Neural-network predictions for materials that may not exist

[an ML model of the study of adsorption in HSE06+D4 (starting from r²SCAN's structures)] PbAg [Pm-3m], (100) surface: adsorption energy of H by HSE06+D4 = 0.39 eV
[ML-r²SCAN+rVV10] Cd2AuAlSe4 (cadmium gold aluminum selenide) [I-42m]: mean electron mass = 0.098 m_e
[ML-r²SCAN+rVV10] monolayer WSe2 on Fe(110): unrelaxed work of separation = 1.19 J/m²
[ML-r²SCAN+rVV10] amorphous Al36Si25Ba24Sc15 oxide (remark: a learned potential made the glass): density = 3.67 g/cm³
[ML-r²SCAN with HSE06 band edges] Hg2P3Cl [C2/c], hydrogen in an interstitial position (H_i), growth conditions most conducive to defect formation (remark: further charges may be stable): formation energy with Fermi level in mid gap = 1.00 eV
[ML-PBEsol] ZrFeB2 [Pmma]: bulk modulus = 237 GPa
[ML-r²SCAN+rVV10] Sr3MgHfN4 [Pnna]: bulk modulus = 85 GPa
[ML-r2SCAN] TaSbO4 [Pnna], (010) surface, from the bulk band edges: ionization energy = 5.46 eV
[ML-r²SCAN+rVV10 with HSE06 band edges] I4/mcm TiSb2(101) on F-43m TiNiSn(110) (remark: this method failed a lab check): electron barrier = 0.03 eV
[ML-HSE06 with spin–orbit coupling] MgTe0.125S0.875/Si0.71875Ge0.15625Sn0.125 heterojunction, coherently strained to (001)-oriented Zn0.625Cd0.375Se (remark: this method failed a lab check): electron barrier from the first layer into the second = -0.74 eV
[ML-r²SCAN+U] La2MnHfO6 (lanthanum manganese hafnium oxide) [P21/c], (100) surface, from the bulk band edges: ionization energy = 4.49 eV
[ML-r2SCAN] silicon tantalum oxynitride glass (Si0.57Ta0.43O1.323N0.595) (remark: a learned potential made the glass): formation energy = -2.24 eV/atom
[ML-r2SCAN] HfMnAs2 (hafnium manganese arsenide) [P-3m1], (0001) surface: work function = 3.57 eV
[ML-r2SCAN] BaMgGe (barium magnesium germanide) [P4/nmm], neutral missing germanium atom (VGe), Ge-rich regime: defect formation energy = 2.69 eV
[ML-r2SCAN] FeNi6Sb [P-6m2]: phonon-limited resistivity at 300 K = 21.9 μΩ cm
[ML-r2SCAN] Ba2La2O5 (barium lanthanum oxide) [P21/c]: electronic permittivity = 4.10
[ML-r²SCAN+rVV10 with HSE06 band edges] F-43m BP(110) on Pm-3m Ca3PN(110): valence offset (film less substrate) = -1.21 eV
[ML-r²SCAN+rVV10] bilayer FeCl2 (group 164) (remark: this method failed a lab check): work of separation = 0.207 J/m²
[ML-r2SCAN] Ag [Fm-3m], Se in dilute solid solution: heat of solution from its element = 0.14 eV
[ML-r2SCAN] SiO2/HfO2 (amorphous, oxide dipole layer with C/Ge = 75/25) (remark: a learned potential made the glass; this method failed a lab check; the HfO2 is largely crystalline): threshold shift = -0.465 V
[ML-r2SCAN] Y2Cu4Zn3Al intermetallic [P-4m2], (111) surface: surface energy = 1.37 J/m2
[ML-r²SCAN+rVV10] Tl(0001) coating on Al-terminated Nb2AlC(0001) (211 MAX structure) (remark: this method failed a lab check): work of separation = 1.50 J/m²
[ML-r2SCAN] ScAgAsF [P4/nmm]: mean electron mass = 0.60 m_e
[ML-r²SCAN+rVV10] Sb(0001) coating on AlF3(01−12) (rhombohedral trifluoride structure) (remark: this method failed a lab check): work of separation = 0.22 J/m²